# Learned estimates of DFT results

[ML-DFT (r2SCAN)] intermetallic LiZnAg3 (001) surface (P21/m, #11): WF = 3.98 eV
[an ML model of a dielectric-dependent hybrid with spin–orbit coupling] SrHfO3/SrHf0.5Sn0.5O3 on Ba0.5Sr0.5ZrO3(001) (remark: this method failed a lab check): VBM of SrHfO3 relative to SrHf0.5Sn0.5O3 = 0.15 eV
[ML-hybrid DFT (HSE06)] Cu2GeTeS2 (Cc), Ru on Ge's site (remark: further charges may be stable): ε(0/-1) − Ev = 0.49 eV
[ML-DFT (r2SCAN)] Sc5Ga3 (P63/mcm), (11-22) surface: WF = 3.56 eV
[ML-DFT (r2SCAN)] Cu-Co-P metallic glass (22 at.% Co and 9 at.% P, balance Cu) (remark: a learned potential made the glass): formation energy E_f = 0.07 eV per atom
[ML-DFT (r2SCAN)] amorphous zirconium titanium niobium tantalum oxide (Ti/(Zr+Ti+Nb+Ta) = 0.26, Nb/(Zr+Ti+Nb+Ta) = 0.24, Ta/(Zr+Ti+Nb+Ta) = 0.1) (remark: a learned potential made the glass): low-frequency dielectric constant = 24.2
[ML-DFT (r2SCAN)] SrNd2Ga2O7 (strontium neodymium gallium oxide) (Cc, #9), (010) surface (remark: 4f levels left out): E_vac − E_VBM = 6.02 eV
[ML-DFT (r2SCAN)] Cu-Ti-B-Nb metallic glass (23 at.% Ti, 14 at.% B and 8 at.% Nb, balance Cu) (remark: a learned potential made the glass; the modulus is about 15% above a fully relaxed glass's): Young's modulus of elasticity = 118 GPa